Machine-learning estimates, not calculations

{"formula": "HfZrO4", "sg": "Pc", "case": "Sc on Zr's site next to Ti on Zr's site, an ordered alloy", "xc": "ML-HSE06", "binding energy Eb for Sc_Zr[0] + Ti_Zr[0] → (Sc_Zr-Ti_Zr)[0] (positive if bound) [eV]": 0.13}
{"formula": "diamond-cubic Ge", "sg": "Fd-3m", "case": "interstitial Cu next to interstitial N", "xc": "ML-HSE06", "remark": "shallow levels aren't counted", "E(+/0) - E_VBM [eV]": 0.09}
{"formula": "HfO2 (hafnium oxide)", "sg": "Pca2_1", "case": "W–O defect pair (W_Hf–O_i)", "xc": "surrogate HSE06", "remark": "shallow levels aren't counted", "E_CBM - E(6−/8−) [eV]": 0.25}
{"formula": "4H-silicon carbide", "sg": "P6_3mc", "case": "Al–Nb defect pair (Al_Si–Nb_Si)", "xc": "ML-HSE06", "binding energy Eb for neutral pair from neutral constituents (positive if bound) [eV]": 2.24}
{"formula": "rhombohedral lithium tantalate", "sg": "R3c", "case": "V_O-mediated Te_O diffusion, neutral", "xc": "ML-estimated HSE06", "migration barrier [eV]": 3.8}
{"formula": "wurtzite gallium nitride", "case": "As–F defect pair (As_N–F_i)", "xc": "ML-estimated HSE06", "remark": "shallow levels aren't counted", "E(3+/2+) - E_VBM [eV]": 0.26}
{"formula": "wurtzite aluminum nitride", "case": "Sn–Ti defect pair (Sn_Al–Ti_Al)", "xc": "estimated HSE06", "binding energy Eb for Sn_Al[−] + Ti_Al[−] → (Sn_Al-Ti_Al)[2−] (positive if bound) [eV]": 0.23}
{"formula": "monoclinic gallium oxide", "case": "C–Hf defect pair (C_Ga–Hf_Ga)", "xc": "ML-HSE06", "remark": "shallow levels aren't counted", "E(2+/0) - E_VBM [eV]": 4.02}